Output of a DFT surrogate for real and hypothetical materials (not calculations):

Calculations on YMn₄B₄ in P2/c with ML-r2SCAN meta-GGA yield a bulk modulus of 151 GPa.
With ML-r2SCAN with HSE06 band edges, we obtain for B on the O site (B_O) in Ca₃WO₆ in R3̄ (remark: further charges may be stable) a transition level above valence band (+1/0) of 3.63 eV.
With ML-r2SCAN meta-GGA, we obtain for AgBi₂TaO₆ in P2₁/c an estimated band gap of 2.58 eV.
Calculations on β-Ga2O3/β-AlIn0.25Ga0.75O3 on β-AlGaO3(001) with an ML model of a dielectric-dependent hybrid + SOC (remark: this method failed a lab check) yield an electron barrier from the first layer into the second of 0.53 eV.